Estimated by a model fitted to DFT

According to estimated HSE06 hybrid DFT, Al on Si's site next to Ta on Si's site in diamond cubic Si in Fd-3m has a binding energy E_b for Fermi level at the conduction band minimum (> 0 is attractive) of 0.59 eV. At the ML-estimated HSE06 hybrid DFT level, Na on Ga's site next to interstitial Ga in β-Ga2O3 in C2/m (remark: shallow levels aren't counted) shows a transition level ε(2+/+) measured from the VBM of 0.63 eV. At the ML-estimated HSE06 hybrid DFT level, a F interstitial next to a Lu-for-Mg substitution in MgO (remark: shallow levels aren't counted) shows a transition level ε(+/0) measured from the VBM of 0.65 eV. At the estimated HSE06 hybrid DFT level, Li on In's site next to interstitial vanadium (V, which isn't a vacancy) in bixbyite In2O3 in Ia-3 shows a binding energy E_b for Fermi level in the middle of the gap (> 0 is attractive) of 3.82 eV.